| Formula | Space group | Case | Method | Remark | Result |
|---|---|---|---|---|---|
| Sc3I4Br2 | Pm | - | ML-HSE06 hybrid DFT | - | predicted band gap 0.61 eV |
| Pd8SnSb2 (palladium tin antimonide) | C2/m | Sn and Pd on each other's sites, charge: 0 | ML-r2SCAN meta-GGA | - | site-exchange energy for two neighboring atoms 1.40 eV |
| La3Ni2Sn3 intermetallic | Cmcm | - | ML-r²SCAN+rVV10 | - | formation energy per atom -0.73 eV atom⁻¹ |
| La0.58Hf0.26Zr0.16O0.18N1.02 glass | - | - | ML-r²SCAN+rVV10 | a learned potential made the glass | material density 7.02 g/cm³ |
| HoNiSb(110) (F-43m) with a ZrNi3(10-11) (P6_3/mmc) overlayer | - | - | ML-r²SCAN+rVV10 with HSE06 band edges | this method failed a lab check; 4f levels left out | Schottky barrier height for electrons 0.25 eV |
| interface between Al3In and a-SiO2 | - | - | ML-r2SCAN meta-GGA | a learned potential made the glass; this method failed a lab check | WF_eff 3.94 eV |
| Sr4GaTaO8 (strontium gallium tantalum oxide) | Cmmm | - | ML-r2SCAN meta-GGA | - | ε(0) 23.4 |
| NdAg2Sn2 intermetallic | I4/mmm | (001) facet | ML-r²SCAN+rVV10 | - | electron work function 4.05 eV |